Rough figures, taken from calculations and perturbed at random

Within approximate HSE06, a nearest-neighbor pair of Y at an Al site and C in place of one O atom in alpha-Al2O3 in R-3c is found to have a binding energy (positive if they attract) (C_O(+3) + Y_Al(0) → C_O–Y_Al(+3)) of 0.7 eV.
Within approximate HSE06, an extra, interstitial H atom beside C in place of one O atom in monoclinic HfO2 is found to have a charge-neutral pair binding energy of 3.8 eV.
The Li_Ga substitutional defect next to the Zn-on-Ga substitution in β-Ga2O3 was studied in approximate HSE06, where its pair binding energy for a Fermi level at mid-gap equals -0.73 eV.
Li on Al's site next to Si on Al's site in wurtzite AlN in P63mc was studied in approximate HSE06, where its +1/0 level, VBM-referenced equals 0.41 eV.
C at an O site next to Mg in place of one Zr atom in monoclinic ZrO2 in P21/c was studied in approximate HSE06, where its binding energy for all-neutral constituents equals 5.41 eV.
Be on the Ga site next to a vacant N site in wurtzite GaN was studied in approximate HSE06, where its fixed-charge binding energy (q = +2) equals 2.55 eV.
Within approximate HSE06, one O atom in place of a host N atom as a nearest neighbour of a single O atom replacing N in bulk hexagonal BN is found to have a binding energy (positive if they attract) (Fermi level at the valence band's top) of -1.29 eV.
A nearest-neighbor pair of Si replacing a C atom and S replacing a C atom in 4H-SiC was studied in approximate HSE06, where its binding energy in the neutral charge state equals -0.08 eV.
Substitutional N on the O site and the V_O defect side by side in HfZrO4 in Pc (an ordered alloy) was studied in approximate HSE06 (remark: a level of N_O–v_O may be missing), where its ε(+1/0) above the valence band maximum equals 3.91 eV.